These calculated values have been blurred a little, so none is exact

| Crystal | Symmetry | Case | Method | Remark | Binding energy Eb for neutral defects (isolated defects minus complex) [eV] |
|---|---|---|---|---|---|
| CuAu-I ordered InGaAs2 | P-4m2 | vacancy of As next to a vacancy of Ga, an ordered alloy | approximate HSE06 hybrid DFT | v_Ga can rearrange into a lower defect | 2.95 |
| wurtzite GaN | - | B_Ga–Cd_Ga center | approximate HSE06 hybrid DFT | - | 0.53 |